Machine-learning estimates for materials that may not exist (not calculations):

Formula	Symmetry	System	Theory	Remark	Result
Al3MnNbSc	P6_3mc, no. 186	(0001) surface	ML-r²SCAN	-	electron work function 3.74 eV
IrRuSbTeSe2	P21	(001) surface	ML-r2SCAN+rVV10	-	ionization potential (IP) 5.09 eV
Ag(111) deposited on Si2N2O(010)	-	-	ML-r2SCAN+rVV10 with HSE06 band edges	-	electron Schottky barrier 4.32 eV
amorphous Si0.6Ti0.4O2/4H-SiC stack	-	-	ML-r2SCAN with hybrid band edges	a learned potential made the glass; this method failed a lab check	conduction band offset (Si0.6Ti0.4O2 minus 4H-SiC) 0.88 eV
Ga2Al10O17	R3m	-	ML-r²SCAN	-	electron band mass 1.41 mₑ
crystalline ZrTiN2 on amorphous Al2O3, with 7 O/nm² at the interface	-	-	ML-r²SCAN	a learned potential made the glass	unrelaxed Wad 4.07 J/m^2
InGaP2(110) with a VRh overlayer	-	-	ML-r²SCAN	-	interface energy E_int 0.06 J/m^2
TiSe2/single-layer WSe2 junction	-	-	ML-r2SCAN+rVV10 with HSE06 band edges	this method failed a lab check	electron Schottky barrier 1.80 eV
amorphous 67.5ZrO2–17.9Al2O3–14.6La2O3 (mol%)	-	-	ML-r2SCAN with HSE06's shift	a learned potential made the glass; this method failed a lab check	predicted band gap energy by the Tauc method 5.35 eV
Rb2CaWO10Ta2	P1, no. 1	-	ML-r²SCAN	-	predicted band gap 2.80 eV
amorphous Zr14.2Nb8.4La6.1Y5.1O66.2	-	-	ML-r2SCAN with HSE06's shift	a learned potential made the glass; this method failed a lab check	predicted band gap energy by the Tauc method 4.59 eV
Ag6Cu3ZnAlF24	P1, no. 1	-	ML-r²SCAN	-	unscreened plasma frequency 0.46 eV
amorphous Ge27.2La3.7Ti3.1O66	-	-	an ML model of a learned potential	-	mass density 3.74 g cm⁻³
Al(111) deposited on PbWO4(101)	-	-	ML-r2SCAN+rVV10	this method failed a lab check	work of interfacial separation per unit area 0.56 J/m^2
α-Ga2O3(0001) with a LaRu2 overlayer	-	-	ML-r²SCAN	-	interface energy E_int -3.33 J/m^2
Cu2Al7Mn6	P4_122, no. 91	-	ML-r²SCAN	-	average linear thermal expansivity at T = 300 K 15.3 ppm/K